Within ML-r²SCAN, La$_4$Pt$_2$In in I4$_1$/amd, tetragonal is found to have a reflectance (λ = 550 nm) of 54 %.

Pb$_2$In$_2$IF in Pmc2$_1$, orthorhombic was studied in ML-r2SCAN+rVV10, where its reflectance (λ = 550 nm) equals 53 %.

Zr$_2$Rh$_3$Hf in P6$_3$/mmc, hexagonal was studied in ML-r²SCAN, where its reflectance (λ = 550 nm) equals 54 %.

Within ML-r²SCAN, Y$_3$Pd$_{12}$Ga in P4/mmm, tetragonal is found to have a reflectance (λ = 550 nm) of 53 %.

La$_8$Ge$_3$PSe$_4$ in R-3m, rhombohedral was studied in ML-r2SCAN+rVV10, where its reflectance (λ = 550 nm) equals 29 %.

NbCoAl$_2$ in P4/mmm, tetragonal was studied in ML-r²SCAN, where its reflectance (λ = 550 nm) equals 50 %.

Within ML-r²SCAN, Sc$_2$CuC in P6$_3$/mmc, hexagonal is found to have a reflectance (λ = 550 nm) of 53 %.

Hf2CoAl in P21/m was studied in ML-r²SCAN, where its reflectance (λ = 550 nm) equals 52 %.